Machine-learning estimates for materials that may not exist

ML-r2SCAN meta-GGA run on Ga12O23 (P1) finished: electronic permittivity by r2SCAN = 3.73
ML-r2SCAN meta-GGA run on Ag2ZnF4 (I4/mmm) finished: electronic permittivity = 2.97
ML-HSE06 hybrid DFT run on Ti4Tl2W2S6O9 (R-3c) finished: electronic permittivity = 5.98
ML-r2SCAN meta-GGA run on CuPtO2 (P2/m) finished: electronic permittivity by r2SCAN = 9.4
ML-HSE06 hybrid DFT run on Sc2Ga4O9 (P63/mcm) finished: electronic permittivity = 3.81
ML-r2SCAN and HSE06 run on Egyptian blue (CaCuSi4O10) finished: electronic permittivity = 2.54
ML-r2SCAN meta-GGA run on magnesium dititanate (MgTi2O5) (Cmcm) finished: electronic permittivity = 4.57
ML-r2SCAN meta-GGA run on BaAlGa3O7 (Pnma) finished: electronic permittivity = 3.13
ML-r2SCANh run on ErOCl (R-3m) finished: electronic permittivity = 3.34
ML-HSE06 hybrid DFT run on Sb2S5 (Fdd2) finished: electronic permittivity = 5.81
ML-r2SCAN meta-GGA run on C10H12Br6N4O (Fdd2) finished: electronic permittivity = 2.93
ML-HSE06 hybrid DFT run on La2CuO4 (P21/c) finished: electronic permittivity = 4.45
ML-r2SCAN meta-GGA run on ZnVF7 (P21) finished: electronic permittivity by r2SCAN = 2.80
ML-HSE06 hybrid DFT run on Be5SeS4 (I4/mmm) finished: electronic permittivity = 5.26
ML-HSE06 hybrid DFT run on ScAl3Ti4O12 (R3) finished: electronic permittivity = 4.53
ML-r2SCAN meta-GGA run on Sr2MgWN4 (Fddd) finished: electronic permittivity = 5.09
ML-HSE06 hybrid DFT run on SnPoSe4 (C2/m) finished: electronic permittivity = 12.1
ML-HSE06 hybrid DFT run on Zn2TeS (P-4m2) finished: electronic permittivity = 6.37
ML-r2SCAN meta-GGA run on SrTeSe2 (P-421m) finished: electronic permittivity by r2SCAN = 9.4
ML-r2SCAN meta-GGA run on ZrSCl2 (C222) finished: electronic permittivity by r2SCAN = 4.42
ML-HSE06 hybrid DFT run on Sr2NbN3 (C2/c) finished: electronic permittivity = 5.19
ML-r2SCAN meta-GGA run on Bi2RhIrSe2 (P21) finished: electronic permittivity by r2SCAN = 23.6
ML-r2SCAN meta-GGA run on Na2Mg4InGaSe8 (P21/m) finished: electronic permittivity by r2SCAN = 5.45
ML-r2SCAN and r2SCAN+rVV10 run on CsK3Ag3As2P10 (Cc) finished: electronic permittivity = 7.31